Machine-learning estimates, not calculations

ML-predicted r2SCAN+rVV10 run on P6/mmm YSi2(10-10) on Pnnm CrB4(101) finished: work of separation W_sep = 2.22 J/m²
ML-predicted r2SCAN+rVV10 run on Pm-3n V3Sb(100) on Fm-3m Pt(111) finished: work of separation W_sep = 4.73 J/m²
ML-predicted r2SCAN+rVV10 run on Fm-3m Al(111) on F-43m GaP(111)B (remark: this method failed a lab check: work of separation) finished: work of separation W_sep = 1.5 J/m²
ML-predicted r2SCAN+rVV10 run on magnesium (0001) on top of Si-ended trimolybdenum silicide (110) (remark: this method has passed no lab check, and failed one on pairs that react) finished: work of separation W_sep = 2 J/m²
ML-predicted r2SCAN+rVV10 run on hexagonal zinc sulfide (10-10) covered by nickel monoboride (110) (remark: this method failed a lab check: work of separation) finished: work of separation W_sep = 1.43 J/m²
ML-predicted r2SCAN+rVV10 run on P-6m2 ZrTe(10-10) on Fm-3m HoTe(100) finished: work of separation W_sep = 0.67 J/m²
ML-predicted r2SCAN+rVV10 run on zinc thioaluminate (100) covered by iron (100) (remark: this method failed a lab check: work of separation) finished: work of separation W_sep = 1.89 J/m²
ML-predicted r2SCAN+rVV10 run on Ni2In3 (10-10) covered by chromium (110) finished: work of separation W_sep = 3.18 J/m²
ML-predicted r2SCAN+rVV10 run on copper vanadium selenide (100) covered by LaCuO3 (01-12) (remark: this method failed a lab check: work of separation) finished: work of separation W_sep = 1.15 J/m²
ML-predicted r2SCAN+rVV10 run on cubic strontium zirconate (110) covered by tantalum hemicarbide (01-11) (remark: this method failed a lab check: work of separation) finished: work of separation W_sep = 1.8 J/m²
ML-predicted r2SCAN+rVV10 run on P6/mmm VB2(10-11) on I4/mmm Pt2Si(112) finished: work of separation W_sep = 2.72 J/m²
ML-predicted r2SCAN+rVV10 run on tetragonal molybdenum dioxide (100) covered by β-Co (111) finished: work of separation W_sep = 1.92 J/m²
ML-predicted r2SCAN+rVV10 run on Fm-3m DyH2(111) on Pnma SrCaGe(101) (remark: this method failed a lab check: work of separation) finished: work of separation W_sep = 1.01 J/m²
ML-predicted r2SCAN+rVV10 run on Ca4P2O (001) covered by molybdenum (110) (remark: this method failed a lab check: work of separation) finished: work of separation W_sep = 1.6 J/m²
ML-predicted r2SCAN+rVV10 run on Ti3O (0001) covered by Ti2GaC (0001) finished: work of separation W_sep = 4.49 J/m²
ML-predicted r2SCAN+rVV10 run on rubidium azide (001) covered by silver (100) (remark: this method failed a lab check: work of separation) finished: work of separation W_sep = 0.41 J/m²
ML-predicted r2SCAN+rVV10 run on molybdenum monocarbide (11-20) covered by hexagonal cobalt (0001) finished: work of separation W_sep = 4.18 J/m²
ML-predicted r2SCAN+rVV10 run on MgAu (111) covered by indium (001) finished: work of separation W_sep = 1.6 J/m²
ML-predicted r2SCAN+rVV10 run on PtGeSe (010) covered by zinc gallate (100) finished: work of separation W_sep = 1.32 J/m²
ML-predicted r2SCAN+rVV10 run on lithium sulfide (110) covered by palladium diselenide (001) finished: work of separation W_sep = 0.35 J/m²
ML-predicted r2SCAN+rVV10 run on potassium iodide (100) covered by hafnium monosilicide (210) (remark: this method failed a lab check: work of separation) finished: work of separation W_sep = 0.54 J/m²
ML-predicted r2SCAN+rVV10 run on copper tantalum selenide (110) covered by tricalcium tungstate (10-1) finished: work of separation W_sep = 1.24 J/m²
ML-predicted r2SCAN+rVV10 run on copper zinc germanium sulfide (103) covered by LaRh2 (111) (remark: this method failed a lab check: work of separation) finished: work of separation W_sep = 2.29 J/m²
ML-predicted r2SCAN+rVV10 run on indium tantalate (110) covered by CaPtO3 (110) finished: work of separation W_sep = 2.77 J/m²